Machine-learning estimates, not calculations

formula	symmetry	case	method	binding energy of the complex for B_Hf (q = -1) + Ti_Hf (q = -1) -> (B_Hf–Ti_Hf) (q = -2) (energy released on pairing) [eV]
monoclinic HfO2	P21/c	B on Hf's site next to Ti on Hf's site	surrogate HSE	0.1